Machine-learning estimates, not calculations

ML-r2SCAN+rVV10 run on orthorhombic ScGe(001) on an orthorhombic Gd3GaO6(110) substrate (remark: this method failed a lab check: work of separation) finished: ideal work of separation (W_sep) = 1.52 J m⁻²
ML-r2SCAN+rVV10 run on tetragonal NbIr(101) on a hexagonal MoN(10-11) substrate finished: ideal work of separation (W_sep) = 4.2 J m⁻²
ML-r2SCAN+rVV10 run on cubic ScS(100) on a rhombohedral BaGeF6(10-10) substrate (remark: this method failed a lab check: work of separation) finished: ideal work of separation (W_sep) = 0.56 J m⁻²
ML-r2SCAN+rVV10 run on Im-3m Nb(110) on P6/mmm YSi2(11-20) finished: ideal work of separation (W_sep) = 3.11 J m⁻²
ML-r2SCAN+rVV10 run on C2/m CoGe(110) on F-43m NiMnSb(111) finished: ideal work of separation (W_sep) = 3.38 J m⁻²
ML-r2SCAN+rVV10 run on orthorhombic Sr3As4(110) on a cubic SrS(100) substrate finished: ideal work of separation (W_sep) = 0.57 J m⁻²
ML-r2SCAN+rVV10 run on Pm-3m HoRh(100) on I-42d SiO2(100) (remark: this method failed a lab check: work of separation) finished: ideal work of separation (W_sep) = 2.91 J m⁻²
ML-r2SCAN+rVV10 run on RuAl(110) on TiO2(100) (rutile structure) (remark: this method failed a lab check: a work of adhesion's change between two substrates) finished: separation work = 1.27 J m⁻²
ML-r2SCAN+rVV10 run on hexagonal Zr(10-10) on a hexagonal Ti(0001) substrate finished: ideal work of separation (W_sep) = 3.85 J m⁻²
ML-r2SCAN+rVV10 run on Im-3m Na(110) on Imma MgB7(010) (remark: this method failed a lab check: work of separation) finished: ideal work of separation (W_sep) = 1.33 J m⁻²
ML-r2SCAN+rVV10 run on cubic Ge(111) on a rhombohedral Ba2PCl(0001) substrate finished: ideal work of separation (W_sep) = 0.68 J m⁻²
ML-r2SCAN+rVV10 run on cubic FeRh(100) on a monoclinic Ni3Sn4(100) substrate finished: ideal work of separation (W_sep) = 3.77 J m⁻²
ML-r2SCAN+rVV10 run on hexagonal HfB2(10-11) on a cubic HgF2(110) substrate (remark: this method failed a lab check: work of separation) finished: ideal work of separation (W_sep) = 3.46 J m⁻²
ML-r2SCAN+rVV10 run on tetragonal YB4(100) on a trigonal SrMg2Sb2(0001) substrate (remark: this method failed a lab check: work of separation) finished: ideal work of separation (W_sep) = 1.6 J m⁻²
ML-r2SCAN+rVV10 run on trigonal Ta2C(0001) on a rhombohedral GaGeTe(0001) substrate (remark: this method failed a lab check: work of separation) finished: ideal work of separation (W_sep) = 1.34 J m⁻²
ML-r2SCAN+rVV10 run on orthorhombic CrB4(001) on a tetragonal ZnSb2O6(101) substrate (remark: this method failed a lab check: work of separation) finished: ideal work of separation (W_sep) = 2.48 J m⁻²
ML-r2SCAN+rVV10 run on cubic Rh(111) on a rhombohedral Bi(0001) substrate finished: ideal work of separation (W_sep) = 1.58 J m⁻²
ML-r2SCAN+rVV10 run on Cmce BaB2Se6(001) on I-42d CuAlSe2(110) finished: ideal work of separation (W_sep) = 0.26 J m⁻²
ML-r2SCAN+rVV10 run on cubic LaRu2(111) on a hexagonal BeO(0001)B substrate (remark: this method failed a lab check: work of separation) finished: ideal work of separation (W_sep) = 2.22 J m⁻²
ML-r2SCAN+rVV10 run on Fm-3m YP(100) on R-3m CaCN2(01-12) (remark: this method failed a lab check: work of separation) finished: ideal work of separation (W_sep) = 0.6 J m⁻²
ML-r2SCAN+rVV10 run on Pt(001) on TiAl-ended Ti3AlC(001) (antiperovskite structure) (remark: this method has passed no lab check, and failed one on pairs that react) finished: separation work = 5.28 J m⁻²
ML-r2SCAN+rVV10 run on tetragonal W5Si3(101) on a cubic Sr3BiN(110) substrate (remark: this method failed a lab check: work of separation) finished: ideal work of separation (W_sep) = 1.43 J m⁻²
ML-r2SCAN+rVV10 run on cubic LaMg3(110) on a rhombohedral PdCoO2(01-12) substrate finished: ideal work of separation (W_sep) = 3.01 J m⁻²
ML-r2SCAN+rVV10 run on monoclinic NbSb2(20-1) on a tetragonal TiGa3(101) substrate finished: ideal work of separation (W_sep) = 2.13 J m⁻²